Surrogate-model predictions

crystal  system  method  remark  result
CuAu-I ordered InGaAs2  substitutional yttrium on the gallium sublattice paired with a gallium vacancy, an ordered alloy  estimated HSE06  shallow levels aren't counted  -2/-3 ionization level above the VBM 0.61 eV
monoclinic ZrO2  extra N atom between lattice sites next to Sc at a site normally held by Zr  ML-HSE06  shallow levels aren't counted  location of ε(+1/0) above the valence band edge 2.25 eV